Formula; Space group; Case; Method; Remark; Result
LaMg3Bi3; R-3; Li on Mg's site; ML-r2SCAN+rVV10 with HSE06 band edges; further charges may be stable; transition level above valence band (0/-1) 0.00 eV
LaMg2PN4; I-42m, No. 121; -; ML-r2SCAN; -; mean electron mass 0.66 electron masses
Hf3C4N7 (01-12) surface; P3m1, No. 156; -; ML-r2SCAN; -; surface energy 0.81 J/m²
amorphous Si63Sc25Al9Ta3 oxide; -; -; ML-r2SCAN; a learned potential made the glass; estimated gap with tail states 4.29 eV